## gold(111) on a lanthanum gallate (120) (orthorhombic perovskite type) substrate
ML-r2SCAN+rVV10 with HSE06 band edges results
n-SBH: 3.0 eV

## BeHf on amorphous ZrO2
ML-DFT-r2SCAN results
remark: a learned potential made the glass; this method failed a lab check
effective work function (EWF): 3.7 eV

## monoclinic LiInSeS(010) surface in Cc, from the bulk band edges
ML-r2SCAN+rVV10 results
VBM depth below vacuum: 6.3 eV

## tetragonal RbCoF4 in I4/mcm, temperature: 300 K
ML-DFT-r2SCAN results
isotopically pure lattice thermal conductivity: 1.2 W/mK

## Y3Si5 in contact with α-Ga2O3(0001)
ML-r2SCAN with HSE06 band edges results
remark: this method failed a lab check
n-SBH: 0.0 eV

## rhombohedral CaSnS2(10-17) surface in R-3m
ML-DFT-r2SCAN results
surface energy: 0.3 J m⁻²

## a-GeAsSe (atomic ratio Ge:As:Se = 3:28:69)
ML-r2SCAN with HSE06's shift results
remark: a learned potential made the glass; this method failed a lab check
predicted Tauc gap: 1.6 eV

## monoclinic Pr4PdBi3(010) surface in P2/c
ML-r2SCAN+rVV10 results
surface energy: 0.9 J m⁻²

## orthorhombic ThAs2O7(001) surface in Pca2_1
ML-DFT-r2SCAN results
surface energy: 0.7 J m⁻²

## HgIn4As4Se in R3m, La on Hg's site
ML-DFT-HSE06 results
remark: further charges may be stable
transition level ε(+/0) measured from the VBM: 0.3 eV

## cubic Fe in Pm-3n, isolated Zr solute atom
ML-DFT-r2SCAN results
heat of solution with respect to the pure elemental solute: 0.6 eV

## monoclinic Mg2V2C3 in C2/m, neutral C vacancy, C-rich conditions
ML-DFT-r2SCAN results
E_form: 1.2 eV

## BiMg5FeO8 in Immm
ML-DFT-HSE06 results
predicted energy gap: 2.1 eV

## a-Al–O–N (44.4 at.% Al, 33.3 at.% O and 22.2 at.% N)
ML-DFT-r2SCAN results
remark: a learned potential made the glass
predicted energy gap including band tails: 2.9 eV

## RbBr in Pm-3m
ML-r2SCAN+rVV10 results
formation energy per atom: -2.0 eV per atom

## triclinic Hf15RuO32 in P1
ML-DFT-r2SCAN results
modulus of elasticity in shear: 105 GPa

## orthorhombic TaI2Br2 in Immm, I vacancy
ML-DFT-HSE06 results
remark: further charges may be stable
transition level ε(+/0) measured from the VBM: 1.4 eV

## tetragonal MgCdS2(114) surface in P-4m2, from the bulk band edges
ML-DFT-r2SCAN results
VBM depth below vacuum: 6.5 eV

## monoclinic Sr2RhTaO6 in P2_1/c
ML-DFT-r2SCAN results
remark: without LO-TO splitting
highest-frequency Γ mode without LO–TO splitting: 834 cm⁻¹

## monoclinic Pb2InPuBr8 in P2/m
ML-r2SCAN+rVV10 results
predicted energy gap: 0.9 eV

## monoclinic YAg5Te4 in P2/c
ML-DFT-r2SCAN results
clamped-ion permittivity ε∞ computed with the r2SCAN functional: 12

## MgSTe (6.25% Te)/Zn0.3125Cd0.6875S0.75Se0.25 heterojunction grown on GaAs(001)
ML-HSE06 + SOC results
remark: this method failed a lab check
conduction-band offset (Zn0.3125Cd0.6875S0.75Se0.25 minus MgS0.9375Te0.0625): -1.2 eV

## triclinic Li31GeO16N16S8 in P1
ML-r2SCAN, without spin-orbit coupling, averaged at 300 K, over all directions results
average effective mass of holes: 12 m₀

## Fd-3m HfMo2(110) on I4/mmm Ca4Bi2O(001)
ML-r2SCAN+rVV10 with HSE06 band edges results
remark: this method failed a lab check
n-SBH: 0.4 eV

## a-Hf20.7Y10.2Ti4.2O65
ML-DFT-r2SCAN results
remark: a learned potential made the glass
static relative permittivity εr: 20

## 1L germanium monosulfide in contact with zirconium(0001)
ML-r2SCAN+rVV10 results
work of separation without relaxation: 5.2 J m⁻²

## rhombohedral MgBi2SnO6 in R3
ML-DFT-r2SCAN results
modulus of elasticity in shear: 40 GPa

## tetragonal Ni2TiO4 in P4_322, Ni vacancy migration, ion charge: 2, path: the easiest
ML-HSE06 on a learned potential's paths results
activation energy for migration: 0.7 eV

## zinc(0001) on an arsenic telluride (100) substrate
ML-r2SCAN+rVV10 with HSE06 band edges results
remark: this method failed a lab check
n-SBH: 0.1 eV

## amorphous Si55Ca43Ti2 oxide
an ML model of a learned potential results
mass density: 2.8 g cm⁻³

## tetragonal Ba2ZnGa3Cu11Ag in P-4m2
ML-DFT-r2SCAN results
Drude plasma energy ħΩ_p: 4.6 eV

## Mg4CdS5 in C2/m, (100) surface
ML-r2SCAN+rVV10 results
VBM depth below vacuum: 5.7 eV